non-crystalline Ti₀.₅₃Si₀.₄₇Ox was studied in ML-r2SCAN with HSE06's shift (remark: a learned potential made the glass; this method failed a lab check), where its predicted E_g (Tauc) equals 4.5 eV.
Within ML-r2SCAN+rVV10 with HSE06 band edges, the L21 Co₂FeAl(110)/monoclinic Y₂MoO₆(100) interface (remark: this method failed a lab check) is found to have an n-type barrier height of 0.6 eV.
Within ML-r2SCAN+rVV10 with HSE06 band edges, R-3m NaErS2(10-14) on I-42d CuAlS2(110) (remark: 4f levels left out) is found to have a valence band lineup (NaErS₂ measured from CuAlS₂) of -1.0 eV.
Within ML-r²SCAN, strontium dissolved at low concentration in W is found to have an enthalpy of solution from the pure element of 6.3 eV.
Within ML-r²SCAN, amorphous Fe64Zr17Si19 (remark: a learned potential made the glass) is found to have a material density of 6.8 g/cc.
Within an ML model of a learned potential, non-crystalline S₀.₆As₀.₃₁Sb₀.₀₅Te₀.₀₄ is found to have a mass density ρ_m of 3.2 g/cc.
In0.6875Ga0.3125As/ZnS0.25Te0.75 on In0.3125Ga0.6875As(110) was studied in ML-HSE06 + SOC (remark: this method failed a lab check), where its conduction band lineup (ZnS₀.₂₅Te₀.₇₅ measured from In₀.₆₈₇₅Ga₀.₃₁₂₅As) equals 1.0 eV.
Cs₂LiCl₂Br₄ [I4/mmm] was studied in ML-r2SCAN+U+rVV10, where its conduction-band effective mass equals 2.1 m_0.
Within ML-r²SCAN, the RuZr/a-SiO₂ interface (remark: a learned potential made the glass; this method failed a lab check) is found to have an effective work function of the metal on the dielectric of 3.7 eV.
non-crystalline Ge₀.₆₉Y₀.₃₁O₁.₈₄ was studied in ML-r2SCAN with HSE06's shift (remark: a learned potential made the glass; this method failed a lab check), where its predicted E_g (Tauc) equals 4.7 eV.
non-crystalline S₀.₇₆Ge₀.₁₃Te₀.₁₁ was studied in an ML model of a learned potential, where its mass density ρ_m equals 2.7 g/cc.
Within ML-r2SCAN with HSE06 band edges, a substitutional Dy impurity at the Sn site in ordered BeSn$_{0.5}$Ge$_{0.5}$As$_{2}$ [I$\bar{4}$] (in the growth regime where the defect forms most readily) (remark: further charges may be stable) is found to have a defect formation energy with E_F halfway between the VBM and CBM of 2.1 eV.
the PbSnO₃/Ba₀.₅Sr₀.₅Zr₀.₂₅Ti₀.₇₅O₃ interface on PbZrO₃(001) was studied in an ML model of a dielectric-dependent hybrid + SOC (remark: this method failed a lab check), where its valence band lineup (PbSnO₃ measured from Ba₀.₅Sr₀.₅Zr₀.₂₅Ti₀.₇₅O₃) equals 0.3 eV.
Within ML-r²SCAN, MnV3NiRh3 [Cmmm] is found to have an E_form of -0.3 eV per atom.
Within ML-r2SCAN with HSE06's shift, non-crystalline Ca₀.₅₄Si₀.₃₃P₀.₁₃O₁.₅₃ (remark: a learned potential made the glass; this method failed a lab check) is found to have a predicted E_g (Tauc) of 6.4 eV.
Y₃Li₁₂Al [P4/mmm] was studied in ML-r²SCAN, where its E_form equals 0.0 eV per atom.
Within ML-r2SCAN+rVV10, C₄H₄BeF₄O₆ [Pmna] is found to have an effective mass (holes) of 13 m_0.
non-crystalline Si₀.₄₅Al₀.₄₃Ti₀.₁₂O₁.₇₈ was studied in ML-r2SCAN+rVV10 (remark: a learned potential made the glass), where its material density equals 2.7 g/cc.
Within ML-r2SCAN+U, RbZnF3 [Pm-3m] (remark: without LO-TO splitting) is found to have a highest Γ-point phonon frequency of 382 cm-1.
Within ML-r²SCAN, Cu₄PdS₄(110) [I4̄2m] is found to have an E_surf of 0.4 J/m².
Zr₂SiSn₄GeO₁₂ [P1] was studied in ML-r2SCAN+rVV10, where its E_form equals -2.4 eV per atom.
Within ML-r2SCAN+U, P₃UFe₂O₉ [P3̄m1] is found to have a predicted energy band gap of 1.8 eV.
Within ML-HSE06 + SOC, the Zn₀.₂₅Mg₀.₇₅S₀.₇₅Se₀.₂₅/Al₀.₁₂₅In₀.₈₇₅P interface on GaAs(001) (remark: this method failed a lab check) is found to have a conduction band lineup (In₀.₈₇₅Al₀.₁₂₅P measured from Zn₀.₂₅Mg₀.₇₅S₀.₇₅Se₀.₂₅) of -0.4 eV.
the Mg₀.₉₃₇₅Zn₀.₀₆₂₅Se/In₀.₄₃₇₅Ga₀.₅₆₂₅As₀.₇₅Sb₀.₂₅ interface on In₀.₃₇₅Al₀.₆₂₅As(001) was studied in ML-HSE06 + SOC (remark: this method failed a lab check), where its conduction band lineup (In₀.₄₃₇₅Ga₀.₅₆₂₅As₀.₇₅Sb₀.₂₅ measured from Zn₀.₀₆₂₅Mg₀.₉₃₇₅Se) equals -0.8 eV.